formula  space group  system  method  remark  result
interface between In$_3$Os and amorphous SiO$_2$  -  -  ML-r²SCAN  a learned potential made the glass; this method failed a lab check  effective work function of the metal on the dielectric 4.06 eV
Hf2Ti6GaMo3C4  Cmcm  (130) surface  ML-PBEsol  -  work function 4.09 eV
RbPaOSe2  P21/m  (100) surface  ML-r²SCAN  -  γ$_{surf}$ 0.17 J m-2
Al2ZrGe  Fm-3m  (331) surface  ML-r²SCAN  -  γ$_{surf}$ 0.75 J m-2
TiN (100) contact to ML ZrSe$_2$  -  -  ML-r2SCAN+rVV10 with HSE06 band edges  this method failed a lab check  n-type SBH 0.18 eV
NbW$_3$  #164  (0001)-oriented surface  ML-r²SCAN  -  γ$_{surf}$ 3.52 J m-2
PtV$_2$TiN  #123  neutral N vacancy (Vac$_{\mathrm{N}}$), N-rich growth conditions  ML-r²SCAN  -  defect formation energy 3.84 eV
interface between largely disordered LuTi and amorphous HfSiO$_4$, with 2 O/nm² at the interface  -  -  ML-r²SCAN  a learned potential made the glass  unrelaxed W$_{ad}$ 3.65 J m-2
amorphous Co51Sr49 oxynitride with 33% N  -  -  ML-r2SCAN+rVV10  a learned potential made the glass  formation energy E$_f$ -1.76 eV/atom
Hf3TaN4  Pm-3m  -  ML-r²SCAN  -  electrical resistivity at 300 K 19.3 uOhm cm
amorphous Te81Ti12La7 oxide  -  -  ML-r²SCAN  a learned potential made the glass  ε$_s$ 23.2
Fe(110) on HfO2(100) (polar orthorhombic hafnia structure)  -  -  ML-r2SCAN+rVV10 with HSE06 band edges  -  n-type SBH 1.93 eV
interface between Pd$_3$Ni and amorphous HfO$_2$  -  -  ML-r²SCAN  a learned potential made the glass; this method failed a lab check  effective work function of the metal on the dielectric 4.79 eV
(SiO$_2$)$_{0.93}$(Y$_2$O$_3$)$_{0.07}$ glass  -  -  an ML model of a learned potential  -  ρ 2.52 g/cm^3
amorphous Si$_{0.7}$Nb$_{0.3}$O$_{2.15}$/GaAs stack  -  -  ML-r2SCAN with hybrid band edges  a learned potential made the glass; this method failed a lab check  conduction-band offset ΔE$_c$ (barrier for electrons) 1.64 eV
CdSe$_{0.875}$Te$_{0.125}$/InAs$_{0.375}$P$_{0.625}$ interface, (001) orientation, at the in-plane lattice constant of InP  -  -  ML-HSE06+SOC  this method failed a lab check  CBO (second layer − the first layer) 0.10 eV
Tc$_4$Sb$_3$O$_2$  #123  -  ML-r²SCAN  -  estimated band gap 0.00 eV
C$_4$H$_{10}$Cl$_2$S$_2$Be  #14  -  ML-r2SCAN+rVV10  -  hole effective mass 6.6 mₑ
Cu$_2$Y$_2$O$_5$  #55  (1 1 0)-oriented surface, from the bulk band edges  ML-HSE06  -  VBM depth below vacuum 5.41 eV
Ag$_2$IrY$_3$  #63  -  ML-r²SCAN  -  Drude plasma frequency 3.21 eV
CsSi3P2  Amm2  (100) surface  ML-r2SCAN+rVV10  -  γ$_{surf}$ 0.43 J m-2
Pd$_{14}$Sn$_8$Ga$_7$Cd$_3$Sr$_7$  #4  -  ML-r²SCAN  -  Drude plasma frequency 3.30 eV
SiSe$_2$ (110) covered by Sn (100)  -  -  ML-r2SCAN+rVV10  this method failed a lab check  ideal work of separation 0.23 J m-2
CsRbOsO4  I-4  Fe on Os's site  ML-HSE06  further charges may be stable  (+1/0) charge transition level above the VBM 0.45 eV
SnZnSbP  #9  -  ML-r²SCAN  -  incompressibility 59 GPa
La$_2$Te$_5$  #12  (0 0 1)-oriented surface  ML-r²SCAN  -  VBM depth below vacuum 5.33 eV
Al$_{0.75}$Y$_{0.17}$Si$_{0.08}$O$_{0.955}$N$_{0.39}$ glass  -  -  ML-r2SCAN with HSE06's shift  a learned potential made the glass; this method failed a lab check  estimated Tauc gap 4.68 eV
C2/m Sr2Ru3O10(100) on I4/mmm Bi2O2Te(103)  -  -  ML-r2SCAN+rVV10  this method failed a lab check  ideal work of separation 0.94 J m-2
YRbS$_2$  #166  temperature: 300 K  ML-r2SCAN+rVV10  -  monoisotopic lattice thermal conductivity 4.9 W/m-K
KS2Se3  Pnma  V on Se's site  ML-DD-RSH-CAM  further charges may be stable  (+1/0) charge transition level above the VBM 0.88 eV
Al$_{0.25}$Ga$_{0.75}$As$_{0.4375}$Sb$_{0.5625}$/In$_{0.25}$Al$_{0.75}$As$_{0.3125}$Sb$_{0.6875}$ interface, (110) orientation, at the in-plane lattice constant of Al$_{0.0625}$Ga$_{0.9375}$Sb  -  -  ML-HSE06+SOC  this method failed a lab check  VBO (first layer − the second layer) 0.22 eV
interface between crystalline Zr$_3$SrC$_4$ and amorphous Al$_2$O$_3$, with 7 O/nm² at the interface  -  -  ML-r²SCAN  a learned potential made the glass  unrelaxed W$_{ad}$ 1.90 J m-2